| crystal | space group | system | functional | remark | result |
|---|---|---|---|---|---|
| HfIr₃/N-terminated diamond(001) Schottky contact | - | - | ML-r2SCAN meta-GGA | - | interface energy 3.43 J/m² |
| HoTaB₄ | P6/mmm, no. 191 | - | ML-r2SCAN meta-GGA | - | shear modulus 233 GPa |
| RbBiMo₂O₈ (rubidium bismuth molybdate) | P2₁/c, no. 14 | - | ML-r2SCAN meta-GGA | - | estimated band gap 3.26 eV |
| NaLaMn₂As₂O | P4/nmm, no. 129 | (1 0 1)-oriented surface | ML-r2SCAN meta-GGA | - | ionization energy 3.55 eV |
| Ag₃Ru gate on a-HfSiO₄ | - | - | ML-r2SCAN meta-GGA | a learned potential made the glass | unrelaxed work of separation 0.32 J/m² |
| Ca₂FeNbO₆ | R3, no. 146 | 300 K | ML-r2SCAN meta-GGA | - | isotopically pure lattice thermal conductivity 4.5 W/(m K) |
| Sr3FeVO7 | I4mm | - | ML-r2SCAN+U | - | mean electron mass 1.14 m_e |
| a-Ge₀.₆Zr₀.₄O₂ on InP | - | - | ML-r2SCAN with hybrid band edges | a learned potential made the glass; this method failed a lab check | electron barrier 2.07 eV |